# Estimates from a network trained on simulations for materials that may not exist (not simulated directly)

## a-(Y<sub>2</sub>O<sub>3</sub>)<sub>0.51</sub>(Nb<sub>2</sub>O<sub>5</sub>)<sub>0.49</sub>
ML-r2SCAN+rVV10 results
remark: a learned potential made the glass
energy of formation from the elements: -3.38 eV/atom

## NaBaYCl<sub>6</sub> in P-31c, trigonal
ML-r2SCAN+rVV10 results
m<sub>h</sub>*: 6.4 m_0

## crystalline Mo3MgC4 on amorphous ZrO2 with 4.5 O/nm² between them
ML-r2SCAN results
remark: a learned potential made the glass; this method failed a lab check
effective gate work function φ<sub>m</sub>,eff: 3.97 eV

## film of TiAl(101) on molybdenum disilicide-structured MoSi<sub>2</sub>(001)
ML-r2SCAN+rVV10 results
remark: this method failed a lab check
work of separation: 3.67 J/m2

## C in Ni at 450 K
ML-r2SCAN results
free energy of grain boundary segregation: -0.82 eV

## Fm-3m ZrN(100) on top of F-43m ZnS(100)
ML-r2SCAN+rVV10 with HSE06 band edges results
remark: this method failed a lab check
φ<sub>Bn</sub>: 0.69 eV

## CdInO(OH)<sub>2</sub>F in Cm, monoclinic
ML-r2SCAN+rVV10 results
shear modulus: 27.3 GPa

## Al<sub>0.375</sub>In<sub>0.625</sub>P/Mg<sub>0.0625</sub>Zn<sub>0.9375</sub>Se heterostructure on a (110) GaAs<sub>0.0625</sub>P<sub>0.9375</sub> substrate
ML-HSE06 with spin–orbit coupling results
remark: this method failed a lab check
E<sub>v</sub>(In<sub>0.625</sub>Al<sub>0.375</sub>P) - E<sub>v</sub>(Zn<sub>0.9375</sub>Mg<sub>0.0625</sub>Se): 0.44 eV